Calculated results with some random noise added

approximate HSE06 predicts that Pt on Si's site next to Sb on Si's site in diamond cubic Si (Fd-3m) has a binding energy for (Pt_Si-Sb_Si)⁺ formed from Pt_Si⁰ + Sb_Si⁺ (positive if bound) of 0.02 eV.
approximate HSE06 predicts that S_N-Vac_Ga in α-GaN (remark: S_N–v_Ga can rearrange into a lower defect) has a binding energy for Fermi energy at mid-gap (positive if bound) of 2.09 eV.
approximate HSE06 predicts that P on Si's site next to interstitial O in β-Si3N4 (P63/m) (remark: the host may rearrange around P_Si–O_i(-3)) has a (3-/-) defect level above the top of the valence band of 5.1 eV.
approximate HSE06 predicts that N on O's site next to Y on Hf's site in HfZrO4 (Pc) (an ordered alloy) (remark: N_O–Y_Hf(+1) is lower with its parts further apart) has a binding energy for (N_O-Y_Hf)⁺ formed from N_O²⁺ + Y_Hf⁻ (positive if bound) of 0.37 eV.
approximate HSE06 gives Y_Zr-Y_Zr in monoclinic ZrO2 a (2-/0) defect level above the top of the valence band of 1.18 eV.
approximate HSE06 gives S on C's site next to interstitial C in 4H-SiC (P63mc) (remark: S_C–C_i(-1) has rearranged away from the named sites) a binding energy for (S_C-C_i)⁻ formed from S_C⁰ + C_i⁻ (positive if bound) of 3.01 eV.
approximate r²SCAN predicts that interstitial Ta (Ta_i) diffusion in zinc-blende GaAs (q=+2, unpaired electrons: 3) (remark: If the spin changes on the way, to 1 unpaired electrons, the barrier in r2SCAN could be as low as 1.73 eV) has a migration energy (E_m) for three-dimensional transport of 1.73 eV.
approximate HSE06 predicts that Ca_Al-Ge_Al in w-AlN has a (0/+) defect level above the top of the valence band of 0.32 eV.